formula & theory & remark & n-type SBH [eV] \\
\hline
Ge(100) with a HfOs overlayer & ML-r²SCAN with HSE06 band edges & this method failed a lab check & 0.4 \\
4H-SiC(0001) with a MgY overlayer & ML-r²SCAN with HSE06 band edges & this method failed a lab check & 1.1 \\
AlGaN$_2$(10-10) with a Be$_4$B overlayer & ML-r²SCAN with HSE06 band edges & this method failed a lab check & 1.5 \\
Si(110) with a VCoSi overlayer & ML-r²SCAN with HSE06 band edges & this method failed a lab check & 0.5 \\
Sc3Si5 on AlGaN2(000-1) & ML-r²SCAN with HSE06 band edges & this method failed a lab check & 1.2 \\
WIr3 on ZnO(10-10) & ML-r²SCAN with HSE06 band edges & this method failed a lab check & 0.1 \\
Ge(111) with a ZrAl$_3$ overlayer & ML-r²SCAN with HSE06 band edges & this method failed a lab check & 0.5 \\
Sc3RuC4 on F-terminated diamond(110) & ML-r²SCAN with HSE06 band edges & this method failed a lab check & 1.3 \\